compound  symmetry  case  functional  remark  result
CoNiCuSi  #216  -  ML-r²SCAN  -  plasma frequency 5.35 eV
1L-Bi$_{2}$Te$_{3}$ contacted by Pd (100)  -  -  ML-r2SCAN+rVV10  -  unrelaxed work of separation 2.42 J/m²
Cs$_{2}$AgSbF$_{6}$  #9  (100)-oriented surface, from the bulk band edges  ML-r2SCAN+rVV10  -  ionization energy 5.02 eV
Li$_{12}$Y$_{4}$CdNi$_{3}$S$_{14}$  #121  -  ML-r²SCAN  -  formation energy -1.55 eV per atom
amorphous Sb96Y4 oxynitride with 35% N  -  -  ML-r²SCAN  a learned potential made the glass  formation energy -1.18 eV/atom
GeNO$_{3}$F·2H$_{2}$O  #2  -  ML-r2SCAN and r2SCAN+rVV10  -  static dielectric constant 4.96
SrLaF7  P21/m  -  ML-r²SCAN  -  hole mass 6.3 m_e
Al0.125Ga0.875As/In0.6875Ga0.3125As0.3125P0.6875 on GaAs(110)  -  -  ML-HSE06+SOC  this method failed a lab check  hole barrier from the first layer into the second 0.04 eV